These calculated values have been blurred a little, so none is exact

According to approximate HSE06, a complex of F in place of one O atom and S on the O site in α-quartz SiO2 (remark: F_O–S_O(+1) has rearranged away from the named sites) has a charge-conserving binding energy for F_O(+1) + S_O(0) → F_O–S_O(+1) of -0.03 eV. At the approximate HSE06 level, Ta replacing a Hf atom beside a Sc atom occupying a Hf site in HfO2 (space group Pca21) (remark: some electrons of Sc_Hf–Ta_Hf(-6) may be the host's own; Sc_Hf–Ta_Hf(-6) may not be converged; some electrons of Ta_Hf(-5) may be the host's own; Ta_Hf(-5) may not be converged) shows a fixed-charge binding energy for Sc_Hf(-1) + Ta_Hf(-5) → Sc_Hf–Ta_Hf(-6) of -0.45 eV. At the approximate HSE06 level, Ti on Zr's site next to a vacancy of O in monoclinic ZrO2 shows a transition level above valence band (+2/+1) of 3.01 eV. According to approximate HSE06, the V_C-H_i pair in 3C-SiC (space group F-43m) has a E_B (neutral) of 2.93 eV. At the approximate HSE06 level, the Zn_In-F_i pair in bixbyite In2O3 (remark: Zn_In–F_i(+1) can rearrange into a lower defect; Zn_In–F_i can rearrange into a lower defect; the host may rearrange around Zn_In(+1); F_i(+1) can rearrange into a lower defect; F_i can rearrange into a lower defect) shows a binding energy (Fermi level at the host's own trapped hole's level) of 0.17 eV. According to approximate HSE06, a complex of fluorine substituting for oxygen and a hafnium vacancy in Hf0.5Zr0.5O2 in hafnia's polar orthorhombic form, with Hf and Zr in alternate (001) planes (remark: F_O–v_Hf can rearrange into a lower defect; v_Hf can rearrange into a lower defect) has a complex binding energy for total charge -3 of 1.61 eV. At the approximate HSE06 level, scandium on the aluminum site next to a hydrogen interstitial in wurtzite AlN shows a binding energy (positive if they attract) (Sc_Al(0) + H_i(+1) → Sc_Al–H_i(+1)) of 0.58 eV. At the approximate r2SCAN level, Sn hopping via vacancies in Al2O3 (space group C2/m) (θ-phase, on Al's site, paired with a vacancy of Al, charge -2) (remark: The r2SCAN search in the smaller supercell gave a path whose top lies 0.3 eV above this path's highest saddle in that same cell) shows a diffusion barrier (along [0 1 0]) of 2.54 eV. At the approximate HSE06 level, Au on Si's site next to B on Si's site in diamond cubic Si shows an energy released by the reaction Au_Si(-1) + B_Si(-1) → Au_Si–B_Si(-2) of -0.7 eV. According to approximate HSE06, the Mg_Cu-V_O pair in cuprite Cu2O (remark: Mg_Cu–v_O(+1) has rearranged away from the named sites; Mg_Cu–v_O(0) has rearranged away from the named sites) has a +1/0 level relative to the VBM of 1.21 eV. According to approximate HSE06, F at an interstitial site in the first coordination shell of Li at a site normally held by Zn in InGaZnO4 (space group P2/m) (an ordered alloy) (remark: Li_Zn–F_i(0) can rearrange into a lower defect; Li_Zn–F_i can rearrange into a lower defect; F_i can rearrange into a lower defect) has an energy released by the reaction Li_Zn(0) + F_i(0) → Li_Zn–F_i(0) of 0.74 eV. At the approximate HSE06 level, the first-neighbour pair formed by the Sc vacancy and one H atom in an interstitial position in bixbyite Sc2O3 shows a binding energy for all-neutral constituents of 5.15 eV. According to approximate r2SCAN, Br(i)(-1) in TiO2 (space group P42/mnm) (rutile) (remark: In r2SCAN another form that isn't compact lies up to 0.2 eV below the one that the barrier counts from; The lowest form's or the saddle's largest moves, in the smaller cell and then in HSE06, add up to over 0.8 Å, so HSE06's value is less sure) has a kinetic barrier to long-range diffusion (in all three dimensions) of 1.44 eV. According to approximate r2SCAN, vacancy-mediated As_P (V_P partner) with charge +1 in zinc-blende GaP has an activation energy for migration (in all three dimensions) of 2.99 eV.